Calculated results with some random noise added

Formula & Symmetry & System & Theory & Fixed-charge binding energy (q = +1) [eV] \\
\hline
zinc-blende GaAs & F-43m & substitutional O on the As site adjacent to As at a site normally held by Ga & approximate HSE06 & 2.02 \\